Surrogate-model predictions for possibly hypothetical materials.

Calculations on Ag2HPO4 (space group P3112) with ML-r²SCAN (remark: without LO-TO splitting) yield a highest phonon wavenumber at q = 0 (without LO–TO splitting) of 1903 cm⁻¹.
Calculations on NiGeN₂ (space group Pca2₁, orthorhombic) with ML-r²SCAN (remark: without LO-TO splitting) yield a highest phonon wavenumber at q = 0 (without LO–TO splitting) of 797 cm⁻¹.